Rough figures, taken from calculations and perturbed at random

crystal; symmetry; system; functional; remark; result
4H-SiC; -; 1NN complex of the Be_Si substitutional defect with the Be_Si substitutional defect; approximate HSE06; "Be_Si–Be_Si(0) may not be converged; Be_Si–Be_Si can rearrange into a lower defect"; E_B (neutral) 0.81 eV
monoclinic HfO2; P21/c; Cu atom at an interstitial site beside Sr replacing a Hf atom; approximate HSE06; the host may rearrange around Sr_Hf(0); reaction energy gain for Sr_Hf(0) + Cu_i(+2) → Sr_Hf–Cu_i(+2) 0.58 eV